hexagonal Hf(10-10) on trigonal Pr2O3(0001) by ML-r2SCAN+rVV10 (remark: this method failed a lab check) => work of separation per unit area 2.09 J/m2
orthorhombic Ca2Ge(001) on orthorhombic AlInN2(100) [wurtzite (11-20)] by ML-r2SCAN+rVV10 (remark: this method failed a lab check) => work of separation per unit area 1.87 J/m2
P63/mmc K3P(0001) on Fd-3m Si(111) by ML-r2SCAN+rVV10 (remark: this method failed a lab check) => work of separation per unit area 1.15 J/m2
cubic PbSe(111) on cubic Rb2PbCl6(111) by ML-r2SCAN+rVV10 (remark: this method failed a lab check) => work of separation per unit area 0.46 J/m2
cubic YMg(110) on PbO2(100) (P42/nmc) by ML-r2SCAN+rVV10 (remark: this method failed a lab check) => work of separation per unit area 6.34 J/m2
cubic NbC(100) on cubic InP(100) by ML-r2SCAN+rVV10 (remark: this method failed a lab check) => work of separation per unit area 1.35 J/m2
cubic ZrN(100) on tetragonal Cr5B3(112) by ML-r2SCAN+rVV10 (remark: this method failed a lab check) => work of separation per unit area 3.56 J/m2
P-3m1 La2O3(0001) on P42/mnm SnO2(100), fit 2 by ML-r2SCAN+rVV10 (remark: this method failed a lab check) => work of separation per unit area 1.36 J/m2
cubic BaNbO3(100) on orthorhombic SrZrO3(010) by ML-r2SCAN+rVV10 (remark: this method failed a lab check) => work of separation per unit area 3.01 J/m2
orthorhombic Rb2Se3(010) on orthorhombic Sb2S3(100) by ML-r2SCAN+rVV10 (remark: this method failed a lab check) => work of separation per unit area 0.35 J/m2
Fm-3m NaBr(100) on R-3m KHoS2(10-11) by ML-r2SCAN+rVV10 (remark: this method failed a lab check) => work of separation per unit area 0.29 J/m2
tetragonal NdSF(001) on hexagonal ZnO(11-20) by ML-r2SCAN+rVV10 (remark: this method failed a lab check) => work of separation per unit area 1.54 J/m2
cubic PbSe(110) on orthorhombic CaTiO3(010) by ML-r2SCAN+rVV10 (remark: this method failed a lab check) => work of separation per unit area 0.62 J/m2
cubic Al(111) on orthorhombic ZrSi2(010) by ML-r2SCAN+rVV10 (remark: this method failed a lab check) => work of separation per unit area 2.73 J/m2
TiSi2(021) (Cmcm) on rhombohedral Y6WO12(10-11), lattice match 2 by ML-r2SCAN+rVV10 (remark: this method failed a lab check) => work of separation per unit area 1.49 J/m2
tetragonal Pt3Ge(112) on orthorhombic SrSnO3(001), lattice match 2 by ML-r2SCAN+rVV10 (remark: this method failed a lab check) => work of separation per unit area 1.75 J/m2
tetragonal In(110) on cubic Cu(100) by ML-r2SCAN+rVV10 (remark: this method failed a lab check) => work of separation per unit area 2.18 J/m2
cubic Y2Ti2O7(110) on tetragonal Pt2Ge(112) by ML-r2SCAN+rVV10 (remark: this method failed a lab check) => work of separation per unit area 0.92 J/m2
Pm-3m NiAl(110) on I-42d AgInSe2(110) by ML-r2SCAN+rVV10 (remark: this method failed a lab check) => work of separation per unit area 1.23 J/m2
hexagonal MgB2(10-11) on cubic In2O3(100) by ML-r2SCAN+rVV10 (remark: this method failed a lab check) => work of separation per unit area 2.62 J/m2
hexagonal Pt2B(0001) on tetragonal SrMoO4(001) by ML-r2SCAN+rVV10 (remark: this method failed a lab check) => work of separation per unit area 0.84 J/m2
tetragonal W5Si3(110) on tetragonal NdSF(001) by ML-r2SCAN+rVV10 (remark: this method failed a lab check) => work of separation per unit area 1.57 J/m2
cubic Cu(100) on rhombohedral B6P(10-11), lattice match 2 by ML-r2SCAN+rVV10 (remark: this method failed a lab check) => work of separation per unit area 3.20 J/m2
cubic InP(110) on orthorhombic PtF4(010), lattice match 2 by ML-r2SCAN+rVV10 (remark: this method failed a lab check) => work of separation per unit area 2.51 J/m2